Machine-learning estimates, not calculations

Compound	Space group	Case	Theory	Remark	Result
tetragonal SrTiO3	-	Co_i-N_i pair	estimated HSE06	shallow levels aren't counted	location of ε(0/-1) above the valence band edge 3.33 eV
ZnS	F-43m	Zr hopping via vacancies, zinc-blende, on Zn's site, paired with a vacancy of Zn, charge 0	ML-estimated HSE06	-	rate-limiting migration barrier 1.64 eV